formula	symmetry	case	functional	ionization potential [eV]
YNbO₂(SeO₃)₂	Cmce	(010) facet	ML-r²SCAN	6.74
OsRuS₄Xe	R3	(31̄2̄1) facet	ML-r2SCAN+rVV10	4.98